Surrogate-model predictions

The O vacancy adjacent to a C interstitial (V_O–Cᵢ) in romarchite (SnO) was studied in estimated DFT-HSE06, where its E_bind ((V_O–Cᵢ)•• from V_O× + Cᵢ••, positive if bound) equals 1.55 eV.
Within ML-estimated DFT-HSE06, interstitial Fe next to interstitial O in monoclinic HfO2 (P21/c) is found to have an E_bind ((Feᵢ–Oᵢ)× from Feᵢ•• + Oᵢ′′, positive if bound) of 1.7 eV.
Within ML-estimated DFT-HSE06, a lattice vacancy adjacent to a Mn interstitial (V_Ge–Mnᵢ) in Ge is found to have an E_bind ((V_Ge–Mnᵢ)′ from V_Ge′′ + Mnᵢ•, positive if bound) of 2.66 eV.
A Si-for-Ge substitution adjacent to a Ti-for-Ge substitution (Si_Ge–Ti_Ge) in α-quartz GeO₂ was studied in ML-estimated DFT-HSE06, where its E_bind ((Si_Ge–Ti_Ge)• from Si_Ge× + Ti_Ge•, positive if bound) equals 0.18 eV.
A Mn-for-Zr substitution adjacent to an O interstitial (Mn_Zr–Oᵢ) in monoclinic ZrO₂ (P2₁/c, No. 14) was studied in ML-predicted DFT-HSE06, where its E_bind ((Mn_Zr–Oᵢ)× from Mn_Zr× + Oᵢ×, positive if bound) equals 0.34 eV.
Be on Si's site next to Hf on Si's site in β-Si3N4 (P63/m) was studied in ML-estimated DFT-HSE06, where its E_bind (neutral pair from neutral constituents, positive if bound) equals 0.71 eV.
Within ML-estimated DFT-HSE06, a Mn-for-Ga substitution adjacent to a S-for-As substitution (Mn_Ga–S_As) in CuAu-I ordered InGaAs₂ (an ordered alloy) is found to have an E_bind (neutral pair from neutral constituents, positive if bound) of 1.1 eV.
Within ML-DFT-HSE06, Ni on Si's site next to P on Si's site in diamond cubic Si (Fd-3m) is found to have an E_bind ((Ni_Si–P_Si)× from Ni_Si′ + P_Si•, positive if bound) of 0.83 eV.